Estimates for ideal, clean interfaces

## hexagonal GaN(10-10)/tetragonal GeO₂(101) stack
ML-r2SCAN+rVV10 results
work of separation: 1 J/m²

## CuCl(111)A/BaSe₃(100) stack
ML-r2SCAN+rVV10 results
work of separation: 0.96 J/m²

## Ta₅N₆(0001)/SrGa₄(112) stack
ML-r2SCAN+rVV10 results
work of separation: 2.14 J/m²

## Pm-3m ThTe(111) on I-42d CuGaS2(103)
ML-r2SCAN+rVV10 results
remark: this method failed a lab check: work of separation
work of separation: 2.76 J/m²

## TiSi(001) covered by Mg(0001)
ML-r2SCAN+rVV10 results
remark: this method has passed no lab check, and failed one on pairs that react
work of separation: 1.65 J/m²

## Pm-3m Ni3Si(100) on Pa-3 SrN2O6(100)
ML-r2SCAN+rVV10 results
remark: this method failed a lab check: work of separation
work of separation: 0.78 J/m²

## Zn(0001)/Mg₂Ge(110) stack
ML-r2SCAN+rVV10 results
remark: this method failed a lab check: work of separation
work of separation: 1.21 J/m²

## ZrIr₃(111)/ZnWO₄(110) stack
ML-r2SCAN+rVV10 results
remark: this method failed a lab check: work of separation
work of separation: 1.91 J/m²

## ZnSnF₆(01-12)/FeSe₂(001) stack
ML-r2SCAN+rVV10 results
work of separation: 0.81 J/m²

## Ni₂Si(100)/Ca(110) stack
ML-r2SCAN+rVV10 results
work of separation: 2.72 J/m²

## Ce(001) on NaF(110) (rock salt structure)
ML-r2SCAN+rVV10 results
remark: this method failed a lab check: a work of adhesion's change between two substrates
work of separation: 0.76 J/m²

## In(110)/MoP(0001) stack
ML-r2SCAN+rVV10 results
work of separation: 3.25 J/m²

## Fd-3m La2Zr2O7(110) on P-4m2 Si3Ge(112) [diamond structure (110)]
ML-r2SCAN+rVV10 results
work of separation: 1.26 J/m²

## NbAs(001)/LaSn₃(100) stack
ML-r2SCAN+rVV10 results
work of separation: 3.5 J/m²

## Cmcm Y3Ge4(001) on P21/c Ca3WO6(10-1)
ML-r2SCAN+rVV10 results
remark: this method failed a lab check: work of separation
work of separation: 1.51 J/m²

## ThN(110)/AlSb(100) stack
ML-r2SCAN+rVV10 results
remark: this method failed a lab check: work of separation
work of separation: 1.99 J/m²

## LaAlO₃(11−20) covered by Pb(111)
ML-r2SCAN+rVV10 results
remark: this method failed a lab check: a work of adhesion's change between two substrates
work of separation: 0.48 J/m²

## TaNi₂(001)/Re(10-10) stack
ML-r2SCAN+rVV10 results
work of separation: 5.1 J/m²

## ZrB₂(10-11)/Ir₃Ge₇(110) stack
ML-r2SCAN+rVV10 results
work of separation: 2.91 J/m²

## P63/mmc PtSb(10-10) on Im-3m Ta(110)
ML-r2SCAN+rVV10 results
work of separation: 3.15 J/m²

## MgF₂(100) covered by Mg(0001)
ML-r2SCAN+rVV10 results
remark: this method failed a lab check: a work of adhesion's change between two substrates
work of separation: 0.3 J/m²

## Si₂N₂O(010) covered by Be(0001)
ML-r2SCAN+rVV10 results
remark: this method failed its lab check
work of separation: 1.88 J/m²

## P6/mmm SrPd5(10-10) on Fd-3m HfW2(100)
ML-r2SCAN+rVV10 results
work of separation: 5.23 J/m²

## P2/c LuTaO4(010) on P-3m1 MgBr2(0001)
ML-r2SCAN+rVV10 results
work of separation: 0.23 J/m²